formula, space group, functional, N(E_F) [per eV per atom]
SeGaZr3, Cmce, ML-r²SCAN, 0.575
Ca6InGa3Au, C2/m, ML-r²SCAN, 0.464
Ni3PtAl4, I4/mmm, ML-r²SCAN, 0.391
Al4Ga2Si5, P2/m, ML-r²SCAN, 0.258
Tm6PtTe3N2, C2/m, ML-r2SCAN+rVV10, 0.361
AuSn2GeSe4, P2/m, ML-r²SCAN, 0.255
Mg4PdPt2, R-3m, ML-r²SCAN, 0.322
Cu3Sn2Sb, P63/mmc, ML-r²SCAN, 0.352